- ZrPdFe<sub>11</sub> (space group C2/m, #12): ML-r2SCAN plasma frequency 3.84 eV
- VNi<sub>2</sub>Sn<sub>3</sub>RuRh (space group P4/mmm, #123): ML-r2SCAN plasma frequency 3.01 eV
- In<sub>9</sub>As<sub>7</sub>S<sub>8</sub> (space group P4/nmm, #129): ML-r2SCAN+rVV10 plasma frequency 2.16 eV
- SrY<sub>5</sub>O<sub>6</sub> (space group C2/m, #12): ML-r2SCAN plasma frequency 4.54 eV
- Sr<sub>2</sub>MgIn (space group Fm-3m, #225): ML-r2SCAN plasma frequency 4.10 eV
- La<sub>2</sub>Pt<sub>2</sub>Zn<sub>3</sub> (space group C2/m, #12): ML-r2SCAN plasma frequency 3.82 eV
- TiAgGe<sub>6</sub>RuAu<sub>9</sub> (space group R3m, #160): ML-r2SCAN plasma frequency 3.54 eV
- SrCaRh<sub>2</sub>Ge<sub>2</sub> (space group P4mm, #99): ML-r2SCAN+rVV10 plasma frequency 3.24 eV
- Nb<sub>3</sub>Mn<sub>7</sub>SiIn (space group P3m1, #156): ML-r2SCAN plasma frequency 1.26 eV
- La3Ni2Si3 (space group Cmcm): ML-r2SCAN plasma frequency 2.16 eV
- ZrTi<sub>4</sub>Co (space group C2/m, #12): ML-r2SCAN plasma frequency 2.71 eV
- Y6RhP2Se3 (space group C2/m): ML-r2SCAN plasma frequency 2.37 eV
- Ca2ScAl2 (space group P4/mbm): ML-r2SCAN plasma frequency 2.76 eV
- LaPd4Si2 (space group P42/mnm): ML-r2SCAN plasma frequency 3.75 eV
- Sr2Pd3Al4Ge (space group P-4m2): ML-r2SCAN plasma frequency 4.43 eV
- Ni<sub>2</sub>Sn<sub>6</sub>IrRh (space group C2/m, #12): ML-r2SCAN plasma frequency 4.26 eV
- Mg<sub>2</sub>Ir<sub>8</sub>As (space group Amm2, #38): ML-r2SCAN plasma frequency 3.25 eV
- Zr<sub>4</sub>Nb<sub>2</sub>C<sub>3</sub>S<sub>3</sub> (space group C2/c, #15): ML-r2SCAN+rVV10 plasma frequency 3.54 eV
- TiCo2CuZn2 (space group Cmmm): ML-r2SCAN plasma energy in r2SCAN 3.46 eV
- Sm<sub>2</sub>TiNi<sub>4</sub>Si<sub>3</sub> (space group P-4m2, #115): ML-r2SCAN plasma frequency 2.91 eV
- Cl2Cr3Ge (space group R-3m): ML-r2SCAN plasma frequency 2.14 eV
- Pb6BiSb2I3 (space group C2/m): ML-r2SCAN+rVV10 plasma frequency 0.82 eV
- Mg<sub>15</sub>Zr<sub>5</sub>Ni<sub>8</sub>Pt<sub>12</sub> (space group Im-3m, #229): ML-r2SCAN plasma frequency 2.87 eV
- ScHfFe<sub>2</sub> (space group Fm-3m, #225): ML-r2SCAN plasma frequency 4.42 eV
- RhPd<sub>4</sub>Pt<sub>4</sub> (space group I4/mmm, #139): ML-r2SCAN plasma frequency 6.27 eV
- Cu<sub>3</sub>Ga (space group Imma, #74): ML-r2SCAN plasma frequency 7.87 eV
- Y<sub>2</sub>H<sub>3</sub>Zn<sub>6</sub> (space group P-62m, #189): ML-r2SCAN plasma frequency 3.94 eV
- Re3Bi2S2 (space group C2/m): ML-r2SCAN plasma frequency 2.17 eV
- NaPtCu (space group P-62m, #189): ML-r2SCAN plasma frequency 4.38 eV
- BaAl2Sn2 (space group I4/mmm): ML-r2SCAN plasma frequency 4.78 eV
- Zr3Au2Cd (space group P4/mmm): ML-r2SCAN plasma frequency 4.45 eV
- La<sub>3</sub>Au<sub>3</sub>Sn (space group C2/m, #12): ML-r2SCAN plasma frequency 2.34 eV